Surrogate-model predictions

CsCl-type ThTe(110)/tetragonal Ti5Se4(100) interface by ML-r²SCAN+rVV10 → interfacial work of separation 0.9 J/m^2
Fm-3m Fe3Al(110) on Pm-3m Ni3Ge(110) by ML-r²SCAN+rVV10 → interfacial work of separation 4.48 J/m^2
Fm-3m LaSe(100) on Immm Na2PtO2(010) by ML-r²SCAN+rVV10 (remark: this method failed a lab check: work of separation) → interfacial work of separation 1.06 J/m^2
hexagonal Be(0001)/cubic ZnGa2O4(110) interface by ML-r²SCAN+rVV10 (remark: this method failed a lab check: work of separation) → interfacial work of separation 1.85 J/m^2
Fm-3m TaC(100) on Cmcm CsCuO(110) by ML-r²SCAN+rVV10 (remark: this method failed a lab check: work of separation) → interfacial work of separation 0.47 J/m^2
Fm-3m Ir(111) on P63/mmc MoS2(0001) by ML-r²SCAN+rVV10 (remark: this method failed a lab check: work of separation) → interfacial work of separation 1.39 J/m^2
hexagonal TiB2(10-11)/orthorhombic In4Se3(100) interface by ML-r²SCAN+rVV10 (remark: this method failed a lab check: work of separation) → interfacial work of separation 1.64 J/m^2
rhombohedral PdCoO2(0001)/cubic RuAl(111) interface by ML-r²SCAN+rVV10 → interfacial work of separation 4.97 J/m^2
Pm-3m TiRe(110) on Fm-3m Cu(111) by ML-r²SCAN+rVV10 → interfacial work of separation 4.23 J/m^2
P63/mcm Y5Ge3(10-10) on F-43m ScNiBi(110) by ML-r²SCAN+rVV10 (remark: this method failed a lab check: work of separation) → interfacial work of separation 2.12 J/m^2
cubic Co2MnSi(111)/rhombohedral Ti8C5(0001) interface by ML-r²SCAN+rVV10 → interfacial work of separation 4.57 J/m^2
bcc Ta(100)/tetragonal Nb3Si(100) interface by ML-r²SCAN+rVV10 → interfacial work of separation 4.15 J/m^2
cubic CoGa(111)/cubic Co2MnGa(111) interface by ML-r²SCAN+rVV10 → interfacial work of separation 5.66 J/m^2
rhombohedral Ni3C(01-12)/cementite-type Cr3C(001) interface by ML-r²SCAN+rVV10 → interfacial work of separation 5.04 J/m^2
stannite Cu2CdSnTe4(101)/β-K2SO4(001) interface by ML-r²SCAN+rVV10 → interfacial work of separation 0.21 J/m^2
hexagonal MgB2(10-11)/chalcopyrite MgGeP2(101) interface by ML-r²SCAN+rVV10 (remark: this method failed a lab check: work of separation) → interfacial work of separation 1.36 J/m^2